# Predictions of a model fitted to DFT for known or invented materials

When Sc3ZnIn (Cmcm) is calculated with ML-r2SCAN meta-GGA, the colour CIELAB (L*) is 75.7.
We ran ML-r2SCAN meta-GGA on Ca4MgGa3 (R-3m) and found that its colour CIELAB (L*) is 81.5.
When La4CoCd12 (Im-3m) is calculated with ML-r2SCAN meta-GGA, the colour CIELAB (L*) is 82.5.
When CoTiW2S6 (P312) is calculated with ML-r²SCAN+rVV10, the colour CIELAB (L*) is 66.0.